Surrogate-model predictions for known or invented materials.

compound	theory	remark	threshold shift [V]
amorphous SiO2/HfO2 with an oxide layer of Zr	ML-r2SCAN	a learned potential made the glass; this method failed a lab check; the HfO2 is largely crystalline	-0.09